Surrogate-model predictions

Crystal & Theory & Remark & Work of separation (WoS) [J/m2] \\
\hline
Fm-3m Cu(111) on Pm-3m YMg(100) & ML-estimated r²SCAN+rVV10 & - & 2.72 \\
Pnnm PtO2(110) on F-43m GaP(110) & ML-estimated r²SCAN+rVV10 & - & 2.27 \\
Pd3Sn (111) [Pm-3m] deposited on scandium aluminate (110) [Pnma] & ML-estimated r²SCAN+rVV10 & this method failed a lab check: work of separation & 0.99 \\
germanium telluride (100) [Fm-3m] deposited on Mg2NF (001) [I41/amd] & ML-estimated r²SCAN+rVV10 & - & 1.01 \\